a-S$_{69}$Se$_{17}$Ga$_{14}$ / an ML model of a learned potential / mass per unit volume: 2.7 g/cm^3
a-S$_{44}$Ge$_{30}$Se$_{16}$Ga$_{10}$ / an ML model of a learned potential / mass per unit volume: 3.6 g/cm^3
a-Si$_{0.51}$Sr$_{0.49}$O$_{0.95}$N$_{0.37}$ / an ML model of a learned potential / mass per unit volume: 3.7 g/cm^3
a-Sc$_2$O$_3$-Ta$_2$O$_5$-SiO$_2$ (molar ratio 32.3:29:38.7) / an ML model of a learned potential / mass per unit volume: 5.0 g/cm^3
a-In$_{0.54}$Si$_{0.38}$Ta$_{0.08}$O$_{1.52}$N$_{0.17}$ / an ML model of a learned potential / mass per unit volume: 4.4 g/cm^3
a-GeO$_2$-Al$_2$O$_3$-MgO (molar ratio 66.3:16.3:17.4) / an ML model of a learned potential / mass per unit volume: 3.3 g/cm^3
a-S$_{33}$As$_{30}$Ge$_{23}$Se$_{14}$ / an ML model of a learned potential / mass per unit volume: 3.6 g/cm^3
a-Si$_{0.8}$Y$_{0.2}$O$_{1.65}$N$_{0.16}$ / an ML model of a learned potential / mass per unit volume: 2.9 g/cm^3
a-SiO$_2$-Y$_2$O$_3$-Al$_2$O$_3$ (molar ratio 66.7:30:3.3) / an ML model of a learned potential / mass per unit volume: 3.7 g/cm^3
amorphous Si73Al27 oxynitride with 37% N / an ML model of a learned potential / mass per unit volume: 2.7 g/cm^3
a-Si$_{0.95}$Ta$_{0.05}$O$_{1.3}$N$_{0.48}$ / an ML model of a learned potential / mass per unit volume: 2.8 g/cm^3
amorphous As97Ti3 oxide / an ML model of a learned potential / mass per unit volume: 3.5 g/cm^3
a-SiO$_2$-SrO-Ta$_2$O$_5$ (molar ratio 93.4:5.1:1.5) / an ML model of a learned potential / mass per unit volume: 2.5 g/cm^3
a-SrO-MgO-SiO$_2$ (molar ratio 62:24:14) / an ML model of a learned potential / mass per unit volume: 4.0 g/cm^3
a-Te$_{52}$Se$_{26}$As$_{14}$Si$_8$ / an ML model of a learned potential / mass per unit volume: 4.9 g/cm^3
amorphous Sb64Ti32Y4 oxynitride with 6% N / an ML model of a learned potential / mass per unit volume: 4.8 g/cm^3
a-S$_{73}$Si$_{19}$Te$_8$ / an ML model of a learned potential / mass per unit volume: 2.2 g/cm^3
a-Si$_{0.79}$Y$_{0.17}$La$_{0.04}$O$_{1.01}$N$_{0.59}$ / an ML model of a learned potential / mass per unit volume: 3.3 g/cm^3
a-S$_{63}$As$_{23}$Se$_{14}$ / an ML model of a learned potential / mass per unit volume: 2.9 g/cm^3
amorphous Sb67La33 oxide / an ML model of a learned potential / mass per unit volume: 5.1 g/cm^3
a-Te$_{43}$As$_{28}$Ge$_{17}$Si$_8$Se$_4$ / an ML model of a learned potential / mass per unit volume: 4.9 g/cm^3
a-SiO$_2$-Y$_2$O$_3$-Al$_2$O$_3$ (molar ratio 86.4:9.1:4.5) / an ML model of a learned potential / mass per unit volume: 2.7 g/cm^3
amorphous Sb61Sr36Al3 oxynitride with 40% N / an ML model of a learned potential / mass per unit volume: 4.7 g/cm^3
a-Y$_{0.46}$Si$_{0.44}$Sc$_{0.1}$O$_{1.43}$N$_{0.19}$ / an ML model of a learned potential / mass per unit volume: 4.0 g/cm^3
a-S$_{37}$Ge$_{35}$Te$_{18}$Ga$_{10}$ / an ML model of a learned potential / mass per unit volume: 4.1 g/cm^3
amorphous Sb9Ga16Ge9Se66 / an ML model of a learned potential / mass per unit volume: 4.6 g/cm^3
a-SiO$_2$-SrO-MgO-TiO$_2$ (molar ratio 67:17:9:7) / an ML model of a learned potential / mass per unit volume: 2.8 g/cm^3
a-Si$_{0.65}$Sr$_{0.2}$Y$_{0.15}$O$_{1.6}$N$_{0.08}$ / an ML model of a learned potential / mass per unit volume: 3.2 g/cm^3
amorphous Sb91Mg9 oxynitride with 10% N / an ML model of a learned potential / mass per unit volume: 4.9 g/cm^3
amorphous Zr42Si29Sc29 oxynitride with 39% N / an ML model of a learned potential / mass per unit volume: 4.3 g/cm^3
a-Se$_{64}$Ge$_{21}$S$_{15}$ / an ML model of a learned potential / mass per unit volume: 3.6 g/cm^3
a-Se$_{67}$As$_{23}$Ge$_6$Si$_4$ / an ML model of a learned potential / mass per unit volume: 4.0 g/cm^3